Estimates, from a fitted model

For each compound: ML-estimated volume per atom [Å³]; ML-estimated shear modulus μ [GPa]; ML-estimated formation enthalpy [eV/atom]; ML-estimated Young's modulus [GPa]
TmP, 21.8, 66, -1.74, 156
ZrNbAs, 18.06, 86, -0.96, 226
PrRh2Al0.06Si1.94 (I4/mmm), 16.83, 82, -1.07, 211
Ba2LaTaO6, 16.06, 47.2, -3.41, 126
TiIn2Pd5 (I4/mmm), 15.92, 46.4, -0.61, 133
RbAu2Se3Cl (P21/m), 27.7, 8.7, -0.54, 22.7
NH4CeSeF3, 11.72, 17.5, -1.88, 45.2
SbTiAlO6, 10.30, 125, -2.67, 321
BaC7Br3, 20.9, 8.7, -0.31, 21.7
SrTm2ZnO5, 12.90, 72, -3.31, 178
AgEuS2O9, 13.20, 22.7, -1.79, 59
K2Ca3Si3O10, 14.12, 41.1, -3.18, 105
La3CoCCl3, 23.5, 26.8, -1.67, 70
S0.05Mo0.95P2, 14.58, 125, -0.53, 293
NaLaN2, 16.29, 43.8, -0.84, 110
LiAlV4O12, 12.86, 35.1, -2.51, 88
InHS2, 20.6, 14.7, -0.52, 37.6
Rb2Ba3V4O14, 17.60, 18.4, -2.77, 47.5
PbYTbO4, 15.43, 49.1, -3.06, 125
NaP3O8, 12.78, 22.0, -2.41, 53
ScGa5PtPb5, 23.2, 25.3, -0.26, 68
N2H7B3S, 10.14, 7.1, -0.37, 17.8
W2OCl8 (P2/c), 24.8, 8.6, -1.09, 22.0
Rb2TlMoCl6, 30.1, 7.7, -1.63, 19.5